Estimates for ideal, clean interfaces

* Fm-3m Co2MnAl(100) on Pm-3m Sr3SnO(100): ML-estimated r2SCAN+rVV10 work of separation W_sep 2 J/m2
* P63/mmc Hf3Al3C5(0001) on P4/mmm CoPt(001): ML-estimated r2SCAN+rVV10 work of separation W_sep 3.6 J/m2
* SiSe2(100) [Ibam]/Mg2GeO4(111) [Fd-3m]: ML-estimated r2SCAN+rVV10 work of separation W_sep 0.5 J/m2
* Hf(0001)–Sr-terminated SrZrO3(010) interface: ML-estimated r2SCAN+rVV10 (remark: this method failed a lab check: a work of adhesion's change between two substrates) work of separation W_sep 1.3 J/m2
* Hf(0001)–YF3(111) interface: ML-estimated r2SCAN+rVV10 (remark: this method failed a lab check: a work of adhesion's change between two substrates) work of separation W_sep 1.3 J/m2
* Si(111) [Fd-3m]/Mg2SiO4(100) [Pnma]: ML-estimated r2SCAN+rVV10 work of separation W_sep 1.2 J/m2
* InTe(100) [Fm-3m]/MgPd(110) [Pm-3m]: ML-estimated r2SCAN+rVV10 work of separation W_sep 1.3 J/m2
* I4/mmm In(001) on Pmn21 Cu3PSe4(110): ML-estimated r2SCAN+rVV10 (remark: this method failed a lab check: work of separation) work of separation W_sep 0.5 J/m2
* Ni2In3(0001) [P-3m1]/MgCl2(0001) [P-3m1]: ML-estimated r2SCAN+rVV10 (remark: this method failed a lab check: work of separation) work of separation W_sep 0.2 J/m2
* YbIn(110) [Pm-3m]/ThN(111) [Fm-3m]: ML-estimated r2SCAN+rVV10 work of separation W_sep 2 J/m2
* In(110) [I4/mmm]/NiMnSb(110) [F-43m]: ML-estimated r2SCAN+rVV10 work of separation W_sep 1.5 J/m2
* I4/mcm Zr2Ni(101) on Fm-3m LiCl(100): ML-estimated r2SCAN+rVV10 (remark: this method failed a lab check: work of separation) work of separation W_sep 0.6 J/m2
* TiGa3(001) [I4/mmm]/CuSbS2(001) [Pnma]: ML-estimated r2SCAN+rVV10 (remark: this method failed a lab check: work of separation) work of separation W_sep 1.5 J/m2
* FePt(001) [P4/mmm]/Hf5Si3(0001) [P63/mcm]: ML-estimated r2SCAN+rVV10 work of separation W_sep 4.5 J/m2
* NdZn(100) [Pm-3m]/FeNi3(100) [Pm-3m]: ML-estimated r2SCAN+rVV10 work of separation W_sep 4.2 J/m2
* LaPt2(111) [Fd-3m]/DyH2(111) [Fm-3m]: ML-estimated r2SCAN+rVV10 work of separation W_sep 1.8 J/m2